Estimated by a model fitted to DFT

surrogate r2SCAN+rVV10 gives ScGe(001) covered by Ru(10-10) an interface separation energy of 3.65 J m⁻².
surrogate r2SCAN+rVV10 gives C2/m CuAl(10-1) on Pnnm FeP2(010) (remark: this method failed a lab check: work of separation) an interface separation energy of 2.26 J m⁻².
surrogate r2SCAN+rVV10 predicts that BaHCl(001) covered by Ti2GaC(0001) (remark: this method failed a lab check: work of separation) has an interface separation energy of 0.94 J m⁻².
surrogate r2SCAN+rVV10 predicts that P63/mmc Zr(0001) on F-43m CuBr(110) (remark: this method failed a lab check: work of separation) has an interface separation energy of 2.38 J m⁻².
surrogate r2SCAN+rVV10 gives Ca-ended CaSnO3(010) (orthorhombic perovskite type) with a Zr(0001) overlayer (remark: this method failed a lab check: a work of adhesion's change between two substrates) a work of interfacial separation per unit area of 1.99 J m⁻².
surrogate r2SCAN+rVV10 predicts that F-43m InP(110) on Fddd Ag2SO4(111) has an interface separation energy of 0.98 J m⁻².
surrogate r2SCAN+rVV10 gives SrMg2Bi2(0001) covered by As2Se3(010) an interface separation energy of 0.49 J m⁻².
surrogate r2SCAN+rVV10 gives I4/mmm TiGa3(101) on P42/mnm ZnF2(101) (remark: this method failed a lab check: work of separation) an interface separation energy of 1.23 J m⁻².